Surrogate-model predictions

Within ML-hybrid DFT (HSE06), the silicon-sulfur pair (Si_O–S_O) in alpha-aluminum(III) oxide is found to have a binding energy for neutral pair from neutral constituents (isolated defects minus complex) of 1.17 eV.
Within surrogate hybrid DFT (HSE06), the potassium-antimony pair (K_i–Sb_Si) in low quartz (silicon(IV) oxide) is found to have a binding energy for Sb_Si^{•} + K_i^{•} ⇌ (Sb_Si-K_i)^{••} (isolated defects minus complex) of -0.99 eV.
Ca on W's site next to Zn on W's site in 2H-WS2 (P63/mmc) was studied in estimated hybrid DFT (HSE06), where its binding energy for Ca_W′ + Zn_W′ ⇌ (Ca_W-Zn_W)′′ (isolated defects minus complex) equals 0.74 eV.
Within estimated hybrid DFT (HSE06), the lithium-selenium pair (Li_i–Se_P) in indium monophosphide is found to have a binding energy for Se_P^{•} + Li_i^{•} ⇌ (Se_P-Li_i)^{••} (isolated defects minus complex) of -0.4 eV.
The fluorine-chlorine pair (F_i–Cl_O) in beta-gallium sesquioxide (C2/m) was studied in surrogate hybrid DFT (HSE06), where its binding energy for Cl_O^{•} + F_i^{•} ⇌ (Cl_O-F_i)^{••} (isolated defects minus complex) equals 0.04 eV.
The iron-carbon pair (Fe_Hf–C_O) in hafnium(IV) oxide (Pca21) was studied in surrogate hybrid DFT (HSE06), where its binding energy for C_O^{•••••} + Fe_Hf′ ⇌ (C_O-Fe_Hf)^{••••} (isolated defects minus complex) equals 3.51 eV.
Within ML-estimated hybrid DFT (HSE06), the zirconium-nitrogen pair (Zr_Hf–N_O) in hafnon (hafnium(IV) silicate) is found to have a binding energy for N_O^{••} + Zr_Hf^{×} ⇌ (N_O-Zr_Hf)^{••} (isolated defects minus complex) of 0.11 eV.
Within ML-estimated hybrid DFT (HSE06), the copper-chlorine pair (Cu_i–Cl_O) in antiferrodistortive strontium titanium trioxide is found to have a binding energy for Cl_O^{•} + Cu_i^{••} ⇌ (Cl_O-Cu_i)^{•••} (isolated defects minus complex) of -0.1 eV.
Within ML-estimated hybrid DFT (HSE06), the lithium-nitrogen pair (Li_i–N_Si) in elemental silicon is found to have a binding energy for neutral pair from neutral constituents (isolated defects minus complex) of 1.45 eV.
Within ML-estimated hybrid DFT (HSE06), the chromium-phosphorus pair (Cr_i–P_O) in alpha-quartz germanium(IV) oxide (P3121) is found to have a binding energy for P_O′ + Cr_i^{•} ⇌ (P_O-Cr_i)^{×} (isolated defects minus complex) of 1.76 eV.
Within surrogate hybrid DFT (HSE06), P on Ge's site next to Sc on Ge's site in zinc-blende SiGe (F-43m) (an ordered alloy) is found to have a binding energy for neutral pair from neutral constituents (isolated defects minus complex) of 1.56 eV.
The fluorine-nickel pair (F_i–Ni_La) in rhombohedral perovskite lanthanum aluminium oxide was studied in ML-estimated hybrid DFT (HSE06), where its binding energy for neutral pair from neutral constituents (isolated defects minus complex) equals 1.18 eV.
Within ML-predicted hybrid DFT (HSE06), Be on In's site next to Mg on In's site in bixbyite In2O3 (Ia-3) is found to have a binding energy for Fermi energy at mid-gap (isolated defects minus complex) of 0.24 eV.
Within estimated hybrid DFT (HSE06), the zinc-tantalum pair (Zn_Y–Ta_Y) in cubic yttrium sesquioxide (Ia-3) is found to have a binding energy for Ta_Y^{••} + Zn_Y′ ⇌ (Ta_Y-Zn_Y)^{•} (isolated defects minus complex) of 0.93 eV.
The cobalt-fluorine pair (Co_i–F_O) in sinoite (disilicon dinitride oxide) was studied in estimated hybrid DFT (HSE06), where its binding energy for Fermi energy at the conduction band edge (isolated defects minus complex) equals -0.05 eV.
Within ML-hybrid DFT (HSE06), Sc on Ca's site next to Ta on Ca's site in CaF2 (Fm-3m) is found to have a binding energy for Sc_Ca′ + Ta_Ca′ ⇌ (Sc_Ca-Ta_Ca)′′ (isolated defects minus complex) of 0.78 eV.